Estimated by a model fitted to DFT

formula & theory & remark & ideal work of separation [J m⁻²] \\
\hline
P63/mmc Cr2AlC(0001) on Fm-3m Al(110) & estimated r²SCAN+rVV10 & - & 4.4 \\
hexagonal Ta3AlC2(0001)/antiperovskite Ti3InN(111) & estimated r²SCAN+rVV10 & - & 5.4 \\
monoclinic TaAs2(20-1)/antifluorite Ir2P(111) & estimated r²SCAN+rVV10 & - & 2.7 \\
Pm-3m ZrIr3(100) on Fm-3m CaF2(111) & estimated r²SCAN+rVV10 & this method failed a lab check: work of separation & 0.8 \\
cubic AlP(111)A/β-YSF(0001) & estimated r²SCAN+rVV10 & - & 1.3 \\
tetragonal TlAlF4(001)/trigonal SrZn2As2(0001) & estimated r²SCAN+rVV10 & - & 0.3 \\
Fm-3m Au(110) on F-43m InAs(110) & estimated r²SCAN+rVV10 & this method failed a lab check: work of separation & 1.4 \\
orthorhombic Ba2ZnAs2(010)/β-Zr2N2S(0001) & estimated r²SCAN+rVV10 & - & 0.9 \\